Q: What does ML-r2SCAN+rVV10 give for Ca₆H₃I₂Br₄F₃ [P4̄m2]?
A: The mh* is 1.86 m_0.

Q: What does ML-r2SCAN+rVV10 with HSE06 band edges give for a Ta(110)/Zr-terminated CaZrO₃(010) stack?
A: The Schottky barrier height for electrons is 1.68 eV.

Task: estimate the ML-r2SCAN meta-GGA result for Fe₇B₃Pd₁₅ [I4mm].
Answer: estimated energy band gap 0.00 eV

Q: What does ML-HSE06 hybrid DFT give for Cs2BaCl4 [I-42d]?
A: The estimated energy band gap is 6.41 eV.

Q: What does ML-r2SCAN meta-GGA give for glassy Fe–Co–Bi (65 at.% Fe, 18 at.% Co and 17 at.% Bi) (remark: a learned potential made the glass)?
A: The formation energy per atom (E_form) is 0.19 eV per atom.

Q: What does ML-r2SCAN meta-GGA give for NbScP [Pnma]?
A: The intrinsic resistivity at 300 K is 49 μΩ-cm.

Q: What does ML-r2SCAN meta-GGA give for a dilute Ga solute in V [Im-3m]?
A: The impurity solution energy relative to its pure element is -0.95 eV.

Task: estimate the ML-r2SCAN meta-GGA result for the ScAu/Ga₂AsP(001) interface.
Answer: specific interfacial energy -0.06 J/m2

Q: What does ML-r2SCAN meta-GGA give for Fe and Al on each other's sites in Fe4CoAl4Si [Pm] (charge: 0)?
A: The swap energy ΔE_swap for two nearby atoms is 0.55 eV.

Task: estimate the ML-r2SCAN+rVV10 result for the La₃TaO₇(100)/YOF(0001) interface (remark: this method failed a lab check).
Answer: interface separation energy 0.46 J/m2

Task: estimate the ML-r2SCAN+rVV10 result for NpCa₂Cs₃Se₆ [C2/m] (at T = 300 K).
Answer: kL (no isotope scattering) 1.48 W m-1 K-1

Task: estimate the ML model of a learned potential result for amorphous Si-Al-La-O-N (cation ratio Si:Al:La = 70:16:14, N/(N+O) = 0.15).
Answer: ρ 3.10 g/cm3